Estimates, from a fitted model

Each compound, then its ML-estimated Debye temperature [K]
Ni6Mo6Ge (nickel molybdenum germanide) = 460
Si0.2Sn0.8As2 = 230
TaTiNbF3 = 330
YbCr2AsP = 290
Bi2Rh3Se0.5S1.5 = 210
Ca4P5Pd5 = 290
SNi2B2C (I4/mmm) = 530
MgNi2Se2 (magnesium nickel selenide) = 280